Machine-learning estimates, not calculations

compound & theory & remark & work of separation [J m-2] \\
\hline
cubic NbRh$_{3}$ (100) on a tetragonal BaTe$_{3}$ (001) substrate & estimated r2SCAN+rVV10 & this method failed a lab check: work of separation & 2.79 \\
orthorhombic CrB (010) on a rhombohedral ScAlCO (10-11) substrate & estimated r2SCAN+rVV10 & this method failed a lab check: work of separation & 2.76 \\
Fd-3m Bi2Ru2O7(110) on Cc Cu2GeS3(010) & estimated r2SCAN+rVV10 & this method failed a lab check: work of separation & 1.48 \\
hexagonal Ru (10-10) on a tetragonal Cu$_{2}$WS$_{4}$ (001) substrate & estimated r2SCAN+rVV10 & this method failed a lab check: work of separation & 1.96 \\
I4/mcm Cr5B3(112) on P4/mmm FeNi(001) & estimated r2SCAN+rVV10 & - & 5.33 \\
P63/mmc La(0001) on P63/mmc Mo2GaC(0001) & estimated r2SCAN+rVV10 & - & 3.46 \\
tetragonal MoO$_{2}$ (101) on a cubic YNi$_{2}$ (111) substrate & estimated r2SCAN+rVV10 & - & 3.33 \\
cubic Nb$_{3}$Sn (111) on a trigonal SrZn$_{2}$As$_{2}$ (0001) substrate & estimated r2SCAN+rVV10 & this method failed a lab check: work of separation & 2.61 \\
tetragonal TmOI (001) on a rhombohedral CdCN$_{2}$ (11-20) substrate & estimated r2SCAN+rVV10 & - & 0.29 \\
cubic LiF (100) on a tetragonal Ca$_{4}$As$_{2}$O (001) substrate & estimated r2SCAN+rVV10 & - & 0.44 \\
Fm-3m ScSb(100) on P63mc CdSe(10-10) & estimated r2SCAN+rVV10 & this method failed a lab check: work of separation & 0.61 \\
hexagonal Na$_{3}$P (0001) on a trigonal SrMg$_{2}$As$_{2}$ (0001) substrate & estimated r2SCAN+rVV10 & - & 0.75 \\
cubic Cu (100) on a hexagonal TiB$_{2}$ (0001) substrate & estimated r2SCAN+rVV10 & - & 4.67 \\
R-3m Pt3Te4(0001) on Pbcn W2C(101) & estimated r2SCAN+rVV10 & - & 2.3 \\
cubic ThTe (100) on a tetragonal AlInP$_{2}$ (001) [zincblende (100)] substrate & estimated r2SCAN+rVV10 & this method failed a lab check: work of separation & 2.88 \\
P63/mcm Nb5N6(10-10) on I41/a CaWO4(001) & estimated r2SCAN+rVV10 & this method failed a lab check: work of separation & 2.02 \\
Hf(0001) on LaOBr(001) (matlockite structure) & estimated r2SCAN+rVV10 & this method failed a lab check: a work of adhesion's change between two substrates & 0.62 \\
cubic CoSi$_{2}$ (110) on a tetragonal WSi$_{2}$ (110) substrate & estimated r2SCAN+rVV10 & - & 3.99 \\
tetragonal Th$_{2}$N$_{2}$Te (103) on a tetragonal AlInAs$_{2}$ (112) [zincblende (110)] substrate & estimated r2SCAN+rVV10 & - & 0.78 \\
hexagonal PdTe (10-10) on a cubic CsPbCl$_{3}$ (110) substrate & estimated r2SCAN+rVV10 & this method failed a lab check: work of separation & 0.28 \\
hexagonal Dy (0001) on a 6H SiC (0001)B substrate & estimated r2SCAN+rVV10 & this method failed a lab check: work of separation & 4.67 \\
orthorhombic RuSb$_{2}$ (110) on a cubic La$_{2}$O$_{3}$ (110) substrate & estimated r2SCAN+rVV10 & - & 0.82 \\
trigonal Ti$_{2}$O (01-11) on a hexagonal Cr$_{2}$AlC (10-10) substrate & estimated r2SCAN+rVV10 & - & 2.34 \\
cubic Li (110) on a cubic Nb$_{3}$Pt (111) substrate & estimated r2SCAN+rVV10 & - & 2.43 \\